Estimates, from a fitted model

For each compound: ML-estimated bulk modulus [GPa]; ML-estimated enthalpy of formation [eV per atom]; ML-estimated Debye temperature Θ_D [kelvins]; ML-estimated atomic volume [Å³/atom]
In0.97Cd0.03P: 68 -0.34 296 25.4
TeSn0.93Ge0.07: 38 -0.30 195 31.4
Li3As0.7P0.3 [P6_3/mmc, No. 194]: 31 -0.79 513 15.74
Ba2Y0.9Gd0.1Cu3O6.85: 110 -2.16 395 13.41
Li3Sc5H2O10: 100 -3.15 612 10.44
Na0.36Ca0.64Mg0.46Ti0.54Si2O6: 120 -3.18 642 11.61
Bi3Se5 [P1, No. 1]: 40 -0.28 175 28.4
F2H: 6.4 -0.73 207 11.29
InBS3: 41 -0.62 264 20.0
DyMoO4Br: 64 -2.59 273 17.54
Rb6C2Se3Br26: 10 -0.74 116 33.4
NiAu2: 170 0.03 221 14.87
Mn0.54Zn0.46SiN2: 200 -1.02 695 10.74
Zr3Bi6PtO17: 80 -2.00 309 14.22
Bi0.13B1.87Te3: 24 0.02 180 25.7
CeTiO4: 190 -3.55 480 12.29
TiCr2Fe2GeO9: 170 -2.24 567 10.41
CaFeSbO4F2: 90 -2.43 434 12.71
KSiBO4: 74 -2.87 611 11.92
SrTlF3: 40 -3.13 215 19.28
Hf4Mg5N2: 110 -0.67 350 17.56
BaMg2Ni2O8: 100 -1.90 426 11.71
Ba3Ca2As2F4: 48 -2.92 279 24.0
Fe0.46Mn0.54: 120 -0.03 436 12.11
NdYb3S6: 78 -2.23 271 22.5
MnH4: 46 0.01 537 7.07
CrCdSi2: 120 -0.05 414 15.76
KVO2: 90 -2.32 439 13.84
Ir0.38Ru0.62 [Fm-3m]: 320 0.00 477 13.74
Tl1.33Cd0.67Mn2O7: 190 -1.51 377 11.38
Fe3P0.7S0.3: 150 -0.31 380 11.80
In1.89Zn0.11O3: 170 -1.90 416 12.85